# Properties predicted by machine learning for materials that may not exist

[ML-r2SCAN + spin-orbit coupling] P26H16V8O4 (P-1): valence-band linear Rashba/Dresselhaus spin-splitting coefficient = 0.000 eV Å
[ML-r2SCAN + spin-orbit coupling] NpSrK2Se4 (P2/m): valence-band linear Rashba/Dresselhaus spin-splitting coefficient = 0.000 eV Å
[ML-r2SCAN + spin-orbit coupling] SrPoO3 (P21/m): valence-band linear Rashba/Dresselhaus spin-splitting coefficient = 0.000 eV Å
[ML-r2SCAN + spin-orbit coupling] ordered CsHg0.5Cd0.5Cl3 (Fm-3m): valence-band linear Rashba/Dresselhaus spin-splitting coefficient = 0.000 eV Å